Rough figures, taken from calculations and perturbed at random.

The table lists the approximate r2SCAN+rVV10 with HSE06 band edges conduction band offset Ec(top layer) − Ec(bottom layer) for the PtSSe/In2Se3-oct vdW heterojunction as about 1.5 eV.
Approximate r2SCAN+rVV10 with HSE06 band edges conduction band offset Ec(top layer) − Ec(bottom layer) for WS2 on WSe2: about -0.51 eV.
Within approximate r2SCAN+rVV10 with HSE06 band edges, the conduction band offset Ec(top layer) − Ec(bottom layer) for the BiTeBr/ZrS2 vdW heterojunction comes to -0.59 eV.
When the MoTeSe/PtSe2 vdW heterojunction is treated with approximate r2SCAN+rVV10 with HSE06 band edges, the conduction band offset Ec(top layer) − Ec(bottom layer) is 0.13 eV.
Density functional theory with approximate r2SCAN+rVV10 with HSE06 band edges puts the conduction band offset Ec(top layer) − Ec(bottom layer) for the ZrSSe/WSSe vdW heterojunction at about -1.5 eV.
Approximate r2SCAN+rVV10 with HSE06 band edges puts the conduction band offset Ec(top layer) − Ec(bottom layer) for the WTeS/PtS2 vdW heterojunction at about -0.41 eV.
Checked the approximate r2SCAN+rVV10 with HSE06 band edges conduction band offset Ec(top layer) − Ec(bottom layer) for PbBi2Te4 on ZrSeS and got -0.11 eV.
In the approximate r2SCAN+rVV10 with HSE06 band edges description of the SnSe2/Bi2Te3 vdW heterojunction, the conduction band offset Ec(top layer) − Ec(bottom layer) is 0.05 eV.
Turning to the PtSTe/HfSSe vdW heterojunction, the approximate r2SCAN+rVV10 with HSE06 band edges conduction band offset Ec(top layer) − Ec(bottom layer) amounts to about 0.4 eV.
Applied to In2Se3-tet on GeI2, approximate r2SCAN+rVV10 with HSE06 band edges gives the conduction band offset Ec(top layer) − Ec(bottom layer) as -0.37 eV.
Turning to GaTe on SnS2, the approximate r2SCAN+rVV10 with HSE06 band edges conduction band offset Ec(top layer) − Ec(bottom layer) amounts to 1.6 eV.
For the PtSSe/PtTeS vdW heterojunction, the approximate r2SCAN+rVV10 with HSE06 band edges conduction band offset Ec(top layer) − Ec(bottom layer) is about 1.28 eV.
This section concerns the In2Se3-tet/MoSSe vdW heterojunction, whose conduction band offset Ec(top layer) − Ec(bottom layer) in approximate r2SCAN+rVV10 with HSE06 band edges is about -0.34 eV.
Next is the SnSe/MoS2 vdW heterojunction, where approximate r2SCAN+rVV10 with HSE06 band edges puts the conduction band offset Ec(top layer) − Ec(bottom layer) at about 1.10 eV.
